Machine-learning estimates, not calculations

diamond cubic Si, interstitial N atom and an extra F atom between lattice sites side by side | surrogate HSE06 | binding energy (positive if they attract) (F_i(+1) + N_i(-1) → F_i–N_i(0)) 2.15 eV
InGaZnO4 (P2/m), Al substituting for In next to Y occupying one Ga site, an ordered alloy | ML-predicted HSE06 (remark: shallow levels aren't counted) | E(+1/0) − E_VBM 0.24 eV
monoclinic HfO2 (P21/c), Na_Hf-O_i complex | ML-estimated HSE06 | neutral binding energy 1.84 eV
corundum (Al2O3), Si_Al substitution next to a Cu interstitial | surrogate HSE06 (remark: shallow levels aren't counted) | transition level above valence band (+2/0) 5.88 eV
LiTaO3 (R3c), Sb interstitial with charge +3, rhombohedral | ML-predicted r2SCAN | rate-limiting migration barrier 1.93 eV
diamond, O_i defect in the first coordination shell of Be occupying one C site | estimated HSE06 | binding energy (positive if they attract) (Fermi level at the valence band's top) 4.58 eV
wurtzite GaN (P63mc), nearest-neighbor pair of a C_i interstitial and a Mo atom occupying a Ga site | ML-HSE06 (remark: shallow levels aren't counted) | transition level above valence band (+3/+2) 0.82 eV
tetragonal ZrO2, Ti_int^+4 | ML-estimated HSE06 | energy barrier for diffusion (excluding formation) 2.43 eV
germanium, interstitial Ge beside Si on the Ge site | ML-estimated HSE06 | binding energy (positive if they attract) (Si_Ge(0) + Ge_i(+2) → Si_Ge–Ge_i(+2)) 0.26 eV
bixbyite Y2O3, nearest-neighbour pair of Zr substituting for Y and a single Na atom replacing Y | ML-estimated HSE06 (remark: shallow levels aren't counted) | ε(-1/-2) − E_V 5.59 eV
rutile TiO2, As on the O sublattice in the first coordination shell of the Ag_Ti substitutional defect | ML-predicted HSE06 | binding energy (positive if they attract) (Fermi level at the host's own trapped hole's level) 0.8 eV
α-quartz SiO2 (P3221), zinc replacing a silicon atom beside sulfur in place of one oxygen atom | estimated HSE06 (remark: shallow levels aren't counted) | +2/+1 level relative to the VBM 1.7 eV
Si2N2O (Cmc21), P migration by the interstitial mechanism, orthorhombic, charge +3 | ML-HSE06 | migration barrier 1.49 eV
wurtzite AlN (P63mc), S_N substitutional defect and substitutional Ta on the Al site on neighbouring sites | estimated HSE06 (remark: shallow levels aren't counted) | transition level for +1/0 relative to the VBM 4.79 eV
hcp Ti, Ti-site B with an adjacent Ti vacancy | ML-estimated r2SCAN | activation energy for migration 1.12 eV
cubic In2O3, Zr on In's site next to interstitial N | estimated HSE06 (remark: shallow levels aren't counted) | energy of the +2/+1 transition above the valence band top 1.52 eV
4H-SiC, Ti on Si's site next to W on C's site | estimated HSE06 | binding energy at E_F = the conduction band's bottom 1.24 eV
hexagonal boron nitride, complex formed by Li in an interstitial position and vanadium in an interstitial position | estimated HSE06 | complex binding energy (positive = bound) for Li_i′ + vanadium_i^{×} -> (Li_i–vanadium_i)′ 1.87 eV
In0.5Ga0.5As, with In and Ga in alternate (001) planes (the real alloy is mostly random), extra N atom between lattice sites and the La-on-In substitution side by side | estimated HSE06 (remark: shallow levels aren't counted) | 0/-1 level below the conduction band minimum 0.13 eV
HfZrO4 (Pc), Y at a site normally held by Hf and the V_Hf defect on neighbouring sites, an ordered alloy | ML-HSE06 (remark: shallow levels aren't counted) | 0/-1 level below the conduction band minimum 4.5 eV
wurtzite ZnO, B at a Zn site next to Br at an O site | ML-predicted HSE06 | energy gain upon B_Zn(+1) + Br_O(+1) → B_Zn–Br_O(+2) -0.16 eV
cubic Sc2O3, one C atom in an interstitial position as a nearest neighbour of Co at an interstitial site | surrogate HSE06 | pair binding energy (C_i(-2) + Co_i(+1) → C_i–Co_i(-1)) 1.48 eV
zinc-blende InP, In at an interstitial site immediately neighbouring As occupying one In site | ML-predicted HSE06 | binding energy at E_F = the conduction band's bottom 1.19 eV
alpha-quartz GeO2 (P3121), F on O's site next to S on O's site | surrogate HSE06 | binding energy of the complex formed via F_O(+1) + S_O(+2) → F_O–S_O(+3) -0.71 eV
MgO (Fm-3m), C_Mg substitutional defect and the Ti_Mg substitutional defect on neighbouring sites | ML-predicted HSE06 (remark: shallow levels aren't counted) | (+1/0) level measured from the valence band maximum 4.55 eV
bulk 2H-WSe2, N_Se-P_Se pair | ML-predicted HSE06 | neutral complex dissociation energy 0.37 eV
HfSiO4 (I41/amd), silicon at a hafnium site beside a Cl_O substitution | estimated HSE06 | binding energy of the pair in charge state -3 0.86 eV
BeO, Ta(i) carrying total charge 0, wurtzite | estimated r2SCAN | activation energy for migration 1.43 eV
GaAs, interstitial Pd atoms with charge +1, zinc-blende | ML-HSE06 | rate-limiting migration barrier 0.28 eV
cubic BAs, nearest-neighbor pair of a zinc atom occupying a boron site and niobium substituting for boron | estimated HSE06 | equilibrium binding energy at the valence band's top 0.64 eV
β-Ga2O3, Mn on Ga's site next to Mo on Ga's site | estimated HSE06 | charge-conserving binding energy for Mn_Ga(-1) + Mo_Ga(0) → Mn_Ga–Mo_Ga(-1) 0.13 eV
tetragonal SrTiO3 (I4/mcm), Al on Ti's site next to interstitial Cl | ML-HSE06 | binding energy with the Fermi level at the conduction band's bottom 0.17 eV